Ta₅Pt [C2/m, no. 12], (11-2)-oriented surface; ML-r2SCAN; surface energy γ: 2.58 J m-2
Na₃Ce₂AcTe₆ [C2/m, no. 12], (40-1)-oriented surface; ML-r2SCAN+rVV10; surface energy γ: 0.49 J m-2
Ti₄GeN₂ [Cmcm, no. 63], (130)-oriented surface; ML-r2SCAN; surface energy γ: 1.58 J m-2
Zr7GeO16 [P1], (131) surface; ML-r2SCAN; surface energy γ: 1.24 J m-2